I-42m Cu2ZnGeS4(001) on R-3m CdCN2(01-12) by ML-r²SCAN+rVV10 with HSE06 band edges => valence-band offset (film minus the substrate) 0.88 eV
WS2(0001) [P6_3/mmc] on MgF2(100) [P4_2/mnm] by ML-r²SCAN+rVV10 with HSE06 band edges => valence-band offset (film minus the substrate) 5.99 eV
C2/c Bi2Se3O10(110) on Fm-3m CaF2(110) by ML-r²SCAN+rVV10 with HSE06 band edges => valence-band offset (film minus the substrate) 1.80 eV
CaF2(110) [Fm-3m] on Na2PtO2(001) [Immm] by ML-r²SCAN+rVV10 with HSE06 band edges => valence-band offset (film minus the substrate) -5.12 eV
C2/c Bi2Ti4O11(100) on P42/m PdS(001) by ML-r²SCAN+rVV10 with HSE06 band edges => valence-band offset (film minus the substrate) -1.66 eV
Cs2S(001) [Pnma] on Ba2ZnAs2(010) [Ibam] by ML-r²SCAN+rVV10 with HSE06 band edges => valence-band offset (film minus the substrate) -1.48 eV
P-6m2 InSe(0001) on Fd-3m Si(100), fit 2 by ML-r²SCAN+rVV10 with HSE06 band edges => valence-band offset (film minus the substrate) 0.03 eV
CrN(100) [Fm-3m] on KCl(100) [Fm-3m] by ML-r²SCAN+rVV10 with HSE06 band edges => valence-band offset (film minus the substrate) 3.48 eV
YF3(010) [Pnma] on CaZnF4(112) [I4_1/a] by ML-r²SCAN+rVV10 with HSE06 band edges => valence-band offset (film minus the substrate) -0.35 eV
Te2SO7(010) [Pmn2_1] on ZnIn2Te4(100) [I-4] by ML-r²SCAN+rVV10 with HSE06 band edges => valence-band offset (film minus the substrate) -3.59 eV
RuIn3(001) [P4_2/mnm] on ScAlN2(010) [Pmc2_1] [wurtzite (10-10)], lattice match 2 by ML-r²SCAN+rVV10 with HSE06 band edges => valence-band offset (film minus the substrate) 2.01 eV
Pa-3 RuTe2(100) on Fm-3m MgO(100) by ML-r²SCAN+rVV10 with HSE06 band edges => valence-band offset (film minus the substrate) 0.81 eV
Sr4P2O(110) [I4/mmm] on HfO2(100) [Pca2_1] by ML-r²SCAN+rVV10 with HSE06 band edges => valence-band offset (film minus the substrate) 4.38 eV
YScO3(001) [Pnma] on SrMoO4(001) [I4_1/a] by ML-r²SCAN+rVV10 with HSE06 band edges => valence-band offset (film minus the substrate) 1.61 eV
LiF(100) [Fm-3m] on ScAlN2(100) [Pmc2_1] [wurtzite (11-20)] by ML-r²SCAN+rVV10 with HSE06 band edges => valence-band offset (film minus the substrate) -5.36 eV
Fd-3m Si(110) on Cmc21 Rb2S3(110) by ML-r²SCAN+rVV10 with HSE06 band edges => valence-band offset (film minus the substrate) 0.42 eV
F-43m GaN(110) on Pm-3m SrZrO3(100) by ML-r²SCAN+rVV10 with HSE06 band edges => valence-band offset (film minus the substrate) 0.98 eV
GaSb(100) [F-43m] on ZnGa2Te4(100) [I-4] by ML-r²SCAN+rVV10 with HSE06 band edges => valence-band offset (film minus the substrate) 0.56 eV
Pm-3m CsHgF3(100) on Fd-3m Ge(100), fit 4 by ML-r²SCAN+rVV10 with HSE06 band edges => valence-band offset (film minus the substrate) -2.25 eV
ZnAl2O4(111) [Fd-3m] on BaAl2O4(0001) [P6_322] by ML-r²SCAN+rVV10 with HSE06 band edges => valence-band offset (film minus the substrate) 0.44 eV
GdGaO3(100) [Pnma] on PbTe(110) [Fm-3m] by ML-r²SCAN+rVV10 with HSE06 band edges (remark: 4f levels left out) => valence-band offset (film minus the substrate) -3.17 eV
Pbcm CaNb2O4(100) on R-3 ZnPtF6(01-12) by ML-r²SCAN+rVV10 with HSE06 band edges => valence-band offset (film minus the substrate) 3.16 eV
Ge(110) [Fd-3m] on CaGa4O7(20-1) [C2/c] by ML-r²SCAN+rVV10 with HSE06 band edges => valence-band offset (film minus the substrate) 3.34 eV
P63mc PbI2(0001) [4H polytype] on P-3m1 BaMg2Bi2(0001) by ML-r²SCAN+rVV10 with HSE06 band edges => valence-band offset (film minus the substrate) -3.00 eV
PbI2(0001) [P6_3mc] [4H polytype] on Tm2O2S(0001) [P-3m1], lattice match 2 by ML-r²SCAN+rVV10 with HSE06 band edges (remark: 4f levels left out) => valence-band offset (film minus the substrate) -0.79 eV
Pca21 HfO2(210) on Cmce Bi2TeO6(110) by ML-r²SCAN+rVV10 with HSE06 band edges => valence-band offset (film minus the substrate) -0.16 eV
Cmc21 Ca3Ti2O7(100) on Fd-3m MgAl2O4(110) by ML-r²SCAN+rVV10 with HSE06 band edges => valence-band offset (film minus the substrate) 0.78 eV
Bi2Te2S(0001) [R-3m] on RbCl(100) [Fm-3m], lattice match 4 by ML-r²SCAN+rVV10 with HSE06 band edges => valence-band offset (film minus the substrate) 1.90 eV
BeO(11-20) [P6_3mc] on CaGeN2(001) [I-42d], lattice match 2 by ML-r²SCAN+rVV10 with HSE06 band edges => valence-band offset (film minus the substrate) -2.50 eV
HfO2(010) [Pbca] on LaSeF(10-12) [P6_3/mmc] by ML-r²SCAN+rVV10 with HSE06 band edges => valence-band offset (film minus the substrate) -2.50 eV
AgTaF6(001) [P4_2/mcm] on Ba3V2O8(0001) [R-3m] by ML-r²SCAN+rVV10 with HSE06 band edges => valence-band offset (film minus the substrate) -1.05 eV
LaAlO3(110) [Pm-3m] on MgIn2Te4(001) [I-4], lattice match 2 by ML-r²SCAN+rVV10 with HSE06 band edges => valence-band offset (film minus the substrate) -2.52 eV